Learned estimates of DFT results for real and hypothetical materials

Formula	Space group	Method	G [GPa]
monoclinic As8 Cu13 La1 Mo4	Cm	ML-r²SCAN	48.9
cubic Al1 Li1 Mg1 Zr1	F-43m	ML-r²SCAN	45.1